Neural-network predictions for known or invented materials

We ran ML-r2SCAN on tetragonal Sr2H2Te (space group I4/mmm) and found that its formation energy is -1.19 eV per atom.

We ran ML-r²SCAN with HSE06 band edges on H_{i} in tetragonal SnCa2GeN4 (space group I-4) (in the growth that favours it most) (remark: further charges may be stable) and found that its formation energy with Fermi level in mid gap is 0.71 eV.

We ran ML-r2SCAN on a (201)-oriented orthorhombic barium cerium telluride BaCeTe4 surface (space group Pmma) and found that its work function is 4.18 eV.

We ran ML-r²SCAN with HSE06 band edges on the interface between Mg and 4H-SiC (0001) (remark: this method failed a lab check) and found that its electron barrier is 1.14 eV.

We ran ML-r2SCAN on Rb2CuAsO4 (space group C2) and found that its bulk modulus is 29.7 GPa.

We ran ML-r²SCAN+rVV10 on Ag2ZrS3 (space group P21/m) and found that its mean electron effective mass is 1.04 electron masses.

When Ca14TiRuO4(O2)14 (space group I-4m2) is calculated with ML-HSE06, the estimated band gap is 2.19 eV.

We ran ML-r²SCAN+rVV10 on orthorhombic RaGeO3 (space group P2_12_12_1) and found that its shear modulus is 25.2 GPa.

When monoclinic Fe8NiBa7As16O44 (space group Pm) is calculated with ML-r2SCAN, the bulk modulus is 62 GPa.

We ran ML-HSE06+SOC on the InxGa1−xAs (x = 0.4375)–GaAs1−xSbx (x = 0.1875) heterointerface, (110) orientation, at the in-plane lattice constant of AlP (remark: this method failed a lab check) and found that its hole barrier from the first layer into the second is -0.12 eV.

We ran ML-HSE06 on a (10-1)-oriented monoclinic YAsO3 surface (space group P2_1/m) (from the bulk band edges) and found that its ionization potential is 6.27 eV.

We ran ML-r²SCAN+rVV10 with HSE06 band edges on t-HfO2 (001)/KCl (100), fit 2 and found that its valence offset (film less substrate) is -0.79 eV.

When a (111)-oriented cubic thorium gold oxide Th2Au2O7 surface (space group Fd-3m) is calculated with ML-RPBE, the adsorption energy of H by RPBE is -1.38 eV.

When the (20-25) surface of Tb2RhAl3 (space group R-3m) is calculated with ML-r2SCAN, the work function is 3.38 eV.

When cubic manganese rhodium nitride Mn3RhN (space group Pm-3m) is calculated with ML-PBEsol, the resistivity at 300 K is 56 μΩ cm.

When hexagonal RbGe3TaO9 (space group P-6c2) is calculated with ML-HSE06, the estimated band gap is 5.53 eV.

When Cu_{Co} in orthorhombic CoCuSiS4 (space group Imma) is calculated with ML-DD-RSH-CAM (remark: further charges may be stable), the transition level above valence band (0/-1) is 0.55 eV.

We ran ML-r2SCAN on a (0001)-oriented hexagonal scandium niobium gallium carbide ScNbGaC surface (space group P-6m2) and found that its surface energy is 1.95 J/m².

When ScHBr2 (space group P63/mmc) is calculated with ML-r²SCAN+rVV10, the shear modulus is 20.4 GPa.

When a (021)-oriented orthorhombic HfSiO surface (space group Cmcm) is calculated with ML-RPBE, the adsorption energy of CO by RPBE is -0.74 eV.

When Ca4Cu3 (space group R-3) is calculated with ML-r2SCAN, the bulk modulus is 32.6 GPa.

When BiMo2O7F (space group C2221) is calculated with ML-r2SCAN, the electronic permittivity is 4.53.

We ran ML-r²SCAN+rVV10 on the Pt3Sn (111)/single-layer α-In2Se3 (tetrahedral In down) junction and found that its unrelaxed work of separation is 0.49 J/m².

We ran ML-r²SCAN with HSE06 band edges on the interface between AuCu and Ga2AsP (110) (remark: this method failed a lab check) and found that its electron barrier is 1.21 eV.